# Machine-learning estimates (not first-principles results)

triclinic Ca2F6OTi in P1 was studied in ML-DFT (r2SCAN), where its electron effective mass equals 30 electron masses.